{"formula": "cubic TiRu(100) on tetragonal LaOF(001), coincidence cell 3", "xc": "ML-r2SCAN+rVV10", "remark": "this method failed a lab check", "work of separation [J/m²]": 1.57}
{"formula": "tetragonal BaHfN₂(001) on cubic AlP(110)", "xc": "ML-r2SCAN+rVV10", "remark": "this method failed a lab check", "work of separation [J/m²]": 0.48}
{"formula": "hexagonal YB₂(112̄0) on tetragonal HfO₂(001)", "xc": "ML-r2SCAN+rVV10", "remark": "this method failed a lab check", "work of separation [J/m²]": 1.99}
{"formula": "fcc Cu(100) on orthorhombic FeP₂(010)", "xc": "ML-r2SCAN+rVV10", "remark": "this method failed a lab check", "work of separation [J/m²]": 2.44}